Source of all values: a machine-learned model estimating the named method's output, not calculations or measurements. Some random noise has been added.

Estimated r²SCAN puts the bulk-to-interface transfer energy (dopant energy at the best interface site minus that in the semiconductor) for one Be atom in place of a host Si atom at the interface of Si(111) with an overlayer of PtIn2 (remark: an idealized interface) at about -1.7 eV.
For a system consisting of interstitial Sc where Cr meets Ge(001) (remark: an idealized interface), the estimated r²SCAN best-site segregation energy (interface minus semiconductor interior) is -2.9 eV.
Modelling a single Pt interstitial at the interface between Nb and SiGe(110) (remark: an idealized interface) with estimated r²SCAN, one finds that the segregation energy per dopant atom is -3.1 eV.
The estimated r²SCAN number for the interface segregation energy (lowest-energy interface site minus semiconductor bulk site) of an extra Ni atom between lattice sites at the boundary between Si(001) and a film of amorphous CaO (remark: an idealized interface; a learned potential made the glass) is about -0.3 eV.
Checked the estimated r²SCAN bulk-to-interface transfer energy (dopant energy at the best interface site minus that in the semiconductor) for a substitutional Be atom sitting between the ScRh (relaxed from COD 2310892) film and the Si(001) surface (remark: an idealized interface) and got -2.1 eV.
Our estimated r²SCAN estimate of the dopant segregation energy (best interface site relative to the semiconductor interior, negative if the interface is preferred) for Sb on a host lattice site located at the Si(110)/ZrVSi boundary (remark: an idealized interface) is -0.82 eV.
The entry for substitutional N at an interface site in the TaSi2/SiGe(110) stack (remark: an idealized interface) records the estimated r²SCAN best-site segregation energy (interface minus semiconductor interior) as about -2.3 eV.
Entry for an interstitial Nb atom at the interface that Si(110) forms with Ir2Si (remark: an idealized interface): estimated r²SCAN bulk-to-interface transfer energy (dopant energy at the best interface site minus that in the semiconductor) = about -2.6 eV.
Property: segregation energy per dopant atom; system: the As-on-Si substitution at the buried interface of TaB2-covered Si(001) (remark: an idealized interface); estimated r²SCAN value: -0.4 eV.
Entry for a single Sn atom replacing Si placed at the ScIn3-on-Si(001) interface (remark: an idealized interface): estimated r²SCAN dopant segregation energy = -0.28 eV.
System: one Se atom in place of a host Ge atom at the junction of Lu3Si5 (AlB2 type with ordered vacancies) and Ge(001) (remark: an idealized interface); functional: estimated r²SCAN; segregation energy (minimum dopant energy over interface sites minus its energy within the semiconductor): -3.7 eV.
As for the Zn interstitial in the interfacial region of ErBi (relaxed from COD 1539423)/Si(110) (remark: an idealized interface), the dopant segregation energy with estimated r²SCAN comes out at about -2.56 eV.
Note on an interstitial Nb atom at the Si(001) face beneath a layer of amorphous Si0.9Ge0.1O2 (remark: an idealized interface; a learned potential made the glass): minimum segregation energy (interface minus semiconductor interior, at the most favourable site) with estimated r²SCAN is -1.3 eV.
As for the GdSi/Si(110) heterointerface hosting a substitutional B atom (remark: an idealized interface), the interfacial segregation energy (energy at the preferred interface site, taking the semiconductor interior as zero) with estimated r²SCAN comes out at -1.2 eV.
